A fitted model's guesses (not first-principles results):

When a cubic SrF$_{2}$(110)/cubic CsPbBr$_{3}$(100) heterostructure is calculated with ML-r²SCAN+rVV10 with HSE06 band edges, the barrier height for holes going from SrF$_{2}$ to CsPbBr$_{3}$ is -4.92 eV.
When a cubic BaF$_{2}$(110)/Cu$_{2}$NiSiTe$_{4}$(001) [I$\bar{4}$2m] heterostructure is calculated with ML-r²SCAN+rVV10 with HSE06 band edges, the barrier height for holes going from BaF$_{2}$ to Cu$_{2}$NiSiTe$_{4}$ is -4.40 eV.
When a tetragonal Pb$_{2}$ZrTiO$_{6}$(110) [perovskite (100)]/monoclinic BiVO$_{4}$(110) heterostructure, lattice match 2 is calculated with ML-r²SCAN+rVV10 with HSE06 band edges, the barrier height for holes going from Pb$_{2}$ZrTiO$_{6}$ to BiVO$_{4}$ is 0.66 eV.
When a hexagonal AlN(11$\bar{2}$0)/tetragonal SnO(001) heterostructure is calculated with ML-r²SCAN+rVV10 with HSE06 band edges, the barrier height for holes going from AlN to SnO is -1.89 eV.
When a trigonal Pr$_{2}$O$_{2}$Se(0001)/trigonal La$_{2}$O$_{3}$(0001) heterostructure is calculated with ML-r²SCAN+rVV10 with HSE06 band edges (remark: 4f levels left out), the barrier height for holes going from Pr$_{2}$O$_{2}$Se to La$_{2}$O$_{3}$ is 1.72 eV.
We ran ML-r²SCAN+rVV10 with HSE06 band edges on a tetragonal Li$_{2}$CN$_{2}$(100)/trigonal CaMg$_{2}$As$_{2}$(0001) heterostructure and found that its barrier height for holes going from Li$_{2}$CN$_{2}$ to CaMg$_{2}$As$_{2}$ is -2.59 eV.
We ran ML-r²SCAN+rVV10 with HSE06 band edges on a tetragonal AgGaS$_{2}$(110)/tetragonal CuGaS$_{2}$(101) heterostructure and found that its barrier height for holes going from AgGaS$_{2}$ to CuGaS$_{2}$ is -0.54 eV.
We ran ML-r²SCAN+rVV10 with HSE06 band edges on a cubic YNiBi(110)/tetragonal SnO(001) heterostructure and found that its barrier height for holes going from YNiBi to SnO is 0.42 eV.
When an orthorhombic Ca$_{3}$VN$_{3}$(001)/cubic BaSnO$_{3}$(100) heterostructure is calculated with ML-r²SCAN+rVV10 with HSE06 band edges, the barrier height for holes going from Ca$_{3}$VN$_{3}$ to BaSnO$_{3}$ is 2.48 eV.
We ran ML-r²SCAN+rVV10 with HSE06 band edges on a rhombohedral Sr$_{2}$NBr(0001)/rock-salt KH(100) heterostructure and found that its barrier height for holes going from Sr$_{2}$NBr to KH is -1.38 eV.
When a hexagonal MoS$_{2}$(0001)/chalcopyrite ZnSnSb$_{2}$(101) heterostructure is calculated with ML-r²SCAN+rVV10 with HSE06 band edges, the barrier height for holes going from MoS$_{2}$ to ZnSnSb$_{2}$ is -1.00 eV.
When Fd-3m C(100) on P4/nmm WO3(001) is calculated with ML-r²SCAN+rVV10 with HSE06 band edges, the barrier height for holes going from C to WO$_{3}$ is 1.10 eV.
When Fm-3m MgSe(100) on P-3m1 CaMg2Bi2(0001) is calculated with ML-r²SCAN+rVV10 with HSE06 band edges, the barrier height for holes going from MgSe to CaMg$_{2}$Bi$_{2}$ is -2.39 eV.
We ran ML-r²SCAN+rVV10 with HSE06 band edges on a rhombohedral LaAlO$_{3}$(01$\bar{1}$2)/cubic RuSi(110) heterostructure and found that its barrier height for holes going from LaAlO$_{3}$ to RuSi is -2.78 eV.
When an orthorhombic GeS(100)/cubic LiBr(100) heterostructure is calculated with ML-r²SCAN+rVV10 with HSE06 band edges, the barrier height for holes going from GeS to LiBr is 1.93 eV.
We ran ML-r²SCAN+rVV10 with HSE06 band edges on a cubic LiCl(100)/cubic ZnS(110) heterostructure and found that its barrier height for holes going from LiCl to ZnS is -1.85 eV.
We ran ML-r²SCAN+rVV10 with HSE06 band edges on Fm-3m Ar(100) on R-3m RbYS2(10-11) and found that its barrier height for holes going from Ar to RbYS$_{2}$ is -5.78 eV.
We ran ML-r²SCAN+rVV10 with HSE06 band edges on a defect chalcopyrite ZnIn$_{2}$Se$_{4}$(100)/pyrite-type RuSe$_{2}$(100) heterostructure and found that its barrier height for holes going from ZnIn$_{2}$Se$_{4}$ to RuSe$_{2}$ is -0.09 eV.
We ran ML-r²SCAN+rVV10 with HSE06 band edges on a cubic LiBr(100)/orthorhombic SrV$_{2}$O$_{6}$(100) heterostructure and found that its barrier height for holes going from LiBr to SrV$_{2}$O$_{6}$ is 3.08 eV.
When a trigonal BaMg$_{2}$As$_{2}$(0001)/cubic CdTe(110) heterostructure is calculated with ML-r²SCAN+rVV10 with HSE06 band edges, the barrier height for holes going from BaMg$_{2}$As$_{2}$ to CdTe is 0.23 eV.
We ran ML-r²SCAN+rVV10 with HSE06 band edges on a γ-Li$_{3}$PO$_{4}$(101)/monoclinic Ga$_{2}$O$_{3}$(100) heterostructure and found that its barrier height for holes going from Li$_{3}$PO$_{4}$ to Ga$_{2}$O$_{3}$ is -0.33 eV.
When a cubic YNiBi(110)/cubic Si(111) heterostructure, lattice match 2 is calculated with ML-r²SCAN+rVV10 with HSE06 band edges, the barrier height for holes going from YNiBi to Si is 0.52 eV.
We ran ML-r²SCAN+rVV10 with HSE06 band edges on a monoclinic Bi$_{2}$Se$_{3}$O$_{10}$(11$\bar{1}$)/orthorhombic MgB$_{4}$(101) heterostructure and found that its barrier height for holes going from Bi$_{2}$Se$_{3}$O$_{10}$ to MgB$_{4}$ is -3.83 eV.
We ran ML-r²SCAN+rVV10 with HSE06 band edges on a rock-salt LiF(100)/cubic GaSb(100) heterostructure and found that its barrier height for holes going from LiF to GaSb is -6.16 eV.